Estimates, from a fitted model

Each compound, then its ML-estimated thermal conductivity [W/mK]
CsBiS<sub>0.92</sub>Te<sub>1.08</sub> 0.45
Na<sub>3</sub>Cr<sub>2</sub>As<sub>3</sub>S<sub>12</sub> 1.3
ZnMg<sub>2</sub>(AsS<sub>4</sub>)<sub>2</sub> 1.6
NbBH4F4 2.3
Eu<sub>5</sub>Ge<sub>3</sub> (I4/mcm, No. 140) 1.3
Y3SnCl11 0.77
RuMgBi 10
LaFe<sub>0.63</sub>Co<sub>0.27</sub>Sb 1.4
Ti1.007Te0.08S1.92 3.4
GePbS2 0.8
Sr3PRu2O9 2.2
Ba0.59Ga1.41Se3 0.9
NiP2F12 2.4
Sb1.39As0.61 9
Ca2Ti0.97Sn0.03VO6 2.7
K3WN3 2.3
Au<sub>4</sub>I<sub>7</sub> 0.9
CrF<sub>6</sub> 1.6
Sr<sub>6</sub>Ga<sub>2</sub>SnSe<sub>11</sub> 0.62
Pb2DyTaO6 (Fm-3m) 1.4
P<sub>4</sub>Se<sub>3</sub> 2.4
Sc<sub>0.98</sub>Yb<sub>0.02</sub>BO<sub>3</sub> 20
Ca<sub>0.59</sub>Eu<sub>0.41</sub>ZrO<sub>3</sub> 2.5
Tl<sub>3</sub>B<sub>3</sub>O<sub>10</sub> 6.4